Task: estimate the ML-r2SCAN meta-GGA result for the (10-12) Ba3Sc4O9 surface (R32, rhombohedral).
Answer: ionization potential 4.24 eV

Task: estimate the ML-r2SCAN meta-GGA result for the (1 0 0) Mg2GeS2O8 surface (C2/c, monoclinic).
Answer: ionization potential 6.83 eV

Task: estimate the ML-r2SCAN+rVV10 result for the (1 0 1) Ac2Si2S7 surface (P2_1/c, monoclinic).
Answer: ionization potential 5.70 eV

Q: What does ML-r2SCAN+rVV10 give for the (01-12) CaZnSeS surface (P3m1, trigonal)?
A: The ionization potential is 5.14 eV.

Task: estimate the ML-r2SCAN meta-GGA result for the (0 1 0) Ag3SmI2Br4 surface (P2_1/c, monoclinic) (remark: 4f levels left out).
Answer: ionization potential 6.39 eV

Q: What does ML-r2SCAN meta-GGA give for the (0 1 0) NaSmP2S6 surface (P2_1/c, monoclinic) (remark: 4f levels left out)?
A: The ionization potential is 6.33 eV.

Q: What does ML-r2SCAN+rVV10 give for the (0 1 0) NaSn2O3(OH)3 surface (Pnma, orthorhombic)?
A: The ionization potential is 6.32 eV.

Q: What does ML-r2SCAN meta-GGA give for the (1 0 1) GdZr6MoO16 surface (I422, tetragonal)?
A: The ionization potential is 5.16 eV.